Learned estimates of DFT results for materials that may not exist (not simulated directly):

Task: estimate the ML-r2SCAN+rVV10 result for ZnBe$_4$S$_5$ [P2$_1$, No. 4].
Answer: mean lattice thermal conductivity with one isotope of each element at 300 K by the Boltzmann equation in r2SCAN 27 W/(m K)